Machine-learning estimates, not calculations

Crystal & Theory & Remark & Result \\
\hline
cubic germanium (110)/hexagonal calcium monophosphide (10-10) & surrogate r2SCAN+rVV10 & - & interface separation energy 1.69 J m⁻² \\
P21/c As2S3(010) on P-3m1 BaMg2P2(0001) & surrogate r2SCAN+rVV10 & - & interface separation energy 0.51 J m⁻² \\
orthorhombic Li$_2$PdO$_2$ (001)/hexagonal zinc sulfide (10-10) & surrogate r2SCAN+rVV10 & - & interface separation energy 0.54 J m⁻² \\
cubic FeNi$_3$ (110)/hexagonal chromium aluminum carbide (10-10) & surrogate r2SCAN+rVV10 & - & interface separation energy 2.72 J m⁻² \\
orthorhombic lanthanum gallate (100)/palmierite-type strontium orthovanadate (01-12) & surrogate r2SCAN+rVV10 & - & interface separation energy 1.53 J m⁻² \\
cubic cesium hexachlorostannate (110)/monoclinic hafnium triselenide (10-1) & surrogate r2SCAN+rVV10 & - & interface separation energy 0.26 J m⁻² \\
film of zinc (0001) on thorium dioxide (111) (fluorite type) & surrogate r2SCAN+rVV10 & this method failed a lab check: a work of adhesion's change between two substrates & work of interfacial separation per unit area 0.6 J m⁻² \\
Ni(001) on AlN(10−10) (wurtzite structure) & surrogate r2SCAN+rVV10 & this method failed its lab check & work of interfacial separation per unit area 2.78 J m⁻² \\
cubic scandium trialuminide (110)/tetragonal bismuth oxybromide (001) & surrogate r2SCAN+rVV10 & this method failed a lab check: work of separation & interface separation energy 0.55 J m⁻² \\
β-Mn-type Mo$_3$Al$_2$C (100)/half-Heusler lithium zinc nitride (100) & surrogate r2SCAN+rVV10 & this method failed a lab check: work of separation & interface separation energy 2.91 J m⁻² \\
cubic ScPd$_3$ (111)/orthorhombic LaRh (001) & surrogate r2SCAN+rVV10 & - & interface separation energy 2.61 J m⁻² \\
Pnnm RuP2(001) on Fddd Ag2SO4(001) & surrogate r2SCAN+rVV10 & - & interface separation energy 1.45 J m⁻² \\
Cmce CoGe2(201) on P6/mmm TaB2(0001) & surrogate r2SCAN+rVV10 & - & interface separation energy 4.31 J m⁻² \\
monoclinic CuAl (11-2)/bcc tantalum (100) & surrogate r2SCAN+rVV10 & - & interface separation energy 3.86 J m⁻² \\
orthorhombic Ti$_3$B$_4$ (001)/tetragonal tin dioxide (101) & surrogate r2SCAN+rVV10 & this method failed a lab check: work of separation & interface separation energy 3.82 J m⁻² \\
B2 VTc (100)/orthorhombic scandium monogermanide (111) & surrogate r2SCAN+rVV10 & - & interface separation energy 3.66 J m⁻² \\
film of iridium (111) on Ta-terminated tantalum nitride (10−11) (tungsten carbide structure) & surrogate r2SCAN+rVV10 & this method has passed no lab check, and failed one on pairs that react & work of interfacial separation per unit area 5.17 J m⁻² \\
P-3m1 Ta2C(0001) on Fm-3m SrO(100) & surrogate r2SCAN+rVV10 & this method failed a lab check: work of separation & interface separation energy 1.04 J m⁻² \\
MAX-phase Ti$_2$GaN (0001)/orthorhombic Ba$_5$Sb$_4$ (201) & surrogate r2SCAN+rVV10 & this method failed a lab check: work of separation & interface separation energy 2.04 J m⁻² \\
Fm-3m Ni(100) on R-3m NaLuS2(0001) & surrogate r2SCAN+rVV10 & this method failed a lab check: work of separation & interface separation energy 0.5 J m⁻² \\
I4/mcm Mo2B(001) on Fm-3m KCl(100) & surrogate r2SCAN+rVV10 & this method failed a lab check: work of separation & interface separation energy 0.46 J m⁻² \\
rhombohedral trinickel diselenide (01-12)/tetragonal RuIn$_3$ (101) & surrogate r2SCAN+rVV10 & this method failed a lab check: work of separation & interface separation energy 1.77 J m⁻² \\
hexagonal dysprosium (0001)/cubic YbHg (110) & surrogate r2SCAN+rVV10 & - & interface separation energy 1.92 J m⁻² \\
Fm-3m YH2(111) on P-6m2 WC(10-10) & surrogate r2SCAN+rVV10 & - & interface separation energy 3.14 J m⁻² \\